Machine-learning estimates for materials that may not exist (not simulated directly)

Compound & Space group & Case & Functional & Result \\
\hline
Bi2ZnZr(201) & Pnma & - & ML-RPBE & DFT-RPBE adsorption energy E_ads of H -0.05 eV \\
ZrAs(0001) & P-6m2 & - & ML-RPBE & DFT-RPBE adsorption energy E_ads of H -1.00 eV \\
Cu3YS3(211) & Pm-3n & - & an ML model of the study of adsorption in HSE06+D4 (starting from r²SCAN's structures) & H adsorption energy (HSE06+D4) 0.30 eV \\
HfSbBr(0001) & R-3m & - & an ML model of the study of adsorption in HSE06+D4 (starting from r²SCAN+rVV10's structures) & H adsorption energy (HSE06+D4) 0.74 eV \\
NbZr2N3(010) & Pnma & - & ML-r2SCAN & CO adsorption energy using the regularized-restored SCAN (r²SCAN) functional -1.12 eV \\
Cd2Au2Cs(001) & I4/mmm & - & an ML model of the study of adsorption in HSE06 (starting from r²SCAN's structures) & adsorption energy E_ads of CO calculated with the HSE06 hybrid functional -0.21 eV \\
Pt2Ta5C8(001) & Immm & - & ML-r2SCAN & H2O adsorption energy using the regularized-restored SCAN (r²SCAN) functional -0.60 eV \\
BiPtGe(011) & Amm2 & - & ML-RPBE & DFT-RPBE adsorption energy E_ads of H 0.00 eV \\
Sc5Rh4Si10 & P4/mbm & (110) surface & ML-RPBE & energy of adsorption of CO (GGA-RPBE) -1.41 eV \\
Ta3Ho2Ge4(001) & P2_1/c & - & ML-RPBE & DFT-RPBE adsorption energy E_ads of O -2.43 eV \\
YAg2In & P63/mmc & (20-21) surface & ML-RPBE & DFT-RPBE adsorption energy E_ads of S -2.46 eV \\
C9H12N6OS & P21 & (101) surface & an ML model of the study of adsorption in HSE06 (starting from r²SCAN's structures) & adsorption energy E_ads of CO calculated with the HSE06 hybrid functional -0.06 eV \\
HfZrAgAu & P4mm & (001) surface & ML-RPBE & energy of adsorption of CH3 (GGA-RPBE) 0.81 eV \\
La & Fm-3m & (311) surface & an ML model of the study of adsorption in HSE06 (starting from r²SCAN's structures) & adsorption energy E_ads of COOH calculated with the HSE06 hybrid functional -2.71 eV \\
Sn2ZnBeAs4(101) & I-4 & - & an ML model of the study of adsorption in HSE06+D4 (starting from r²SCAN's structures) & H adsorption energy (HSE06+D4) -0.21 eV \\
Ba4CdSn2Pb8O15 & C2/c & (11-1) surface & an ML model of the study of adsorption in HSE06 (starting from r²SCAN's structures) & E_ads(H) from HSE06 -0.12 eV \\